Estimates for ideal, clean interfaces

{"formula": "tetragonal Co2B(101) on a rhombohedral MgAl2Se4(0001) substrate", "xc": "ML-predicted r2SCAN+rVV10", "remark": "this method failed a lab check: work of separation", "work of separation [J/m²]": 0.59}
{"formula": "Fm-3m ThGe(100) on Pbcm CaNb2O4(100)", "xc": "ML-predicted r2SCAN+rVV10", "remark": "this method failed a lab check: work of separation", "work of separation [J/m²]": 1.37}
{"formula": "Im-3m Fe(110) on P-4m2 InGaAs2(100) [zincblende (110)]", "xc": "ML-predicted r2SCAN+rVV10", "remark": "this method failed a lab check: work of separation", "work of separation [J/m²]": 2.4}
{"formula": "cubic ScAl3(100) on a rhombohedral RbNdSe2(10-11) substrate", "xc": "ML-predicted r2SCAN+rVV10", "remark": "this method failed a lab check: work of separation", "work of separation [J/m²]": 0.7}
{"formula": "α-Ta(100) on a tetragonal Nb4O5(101) substrate", "xc": "ML-predicted r2SCAN+rVV10", "work of separation [J/m²]": 3.24}
{"formula": "orthorhombic Y3Ge5(001) on a rhombohedral CuInO2(11-20) substrate", "xc": "ML-predicted r2SCAN+rVV10", "remark": "this method failed a lab check: work of separation", "work of separation [J/m²]": 1.46}
{"formula": "Fm-3m ScSe(100) on Fm-3m RbCl(110)", "xc": "ML-predicted r2SCAN+rVV10", "remark": "this method failed a lab check: work of separation", "work of separation [J/m²]": 0.29}
{"formula": "delafossite PtCoO2(01-12) on a cubic SrF2(110) substrate", "xc": "ML-predicted r2SCAN+rVV10", "remark": "this method failed a lab check: work of separation", "work of separation [J/m²]": 0.71}